Estimates, from a fitted model

Columns: ML-estimated volume per atom V₀ [Å³]; ML-estimated enthalpy of formation [eV/atom]; ML-estimated thermal expansion coefficient [10⁻⁶/K]
KVCuO₄ = 14.07 -2.00 15.4
DyZnSbO = 19.52 -1.83 13.7
Pr3TaSn3O13 = 13.37 -2.92 6.9
RuGeIr = 14.08 -0.22 9.3
NaCa₂FC₃ = 15.56 -1.04 17.8
Sc2SnO5.1F0.9H0.09 (Pnma) = 11.81 -3.17 7.5
Li₂MgGa = 16.96 -0.23 29.4
CuC₆Br₃ClO₂ = 19.34 -0.19 23.6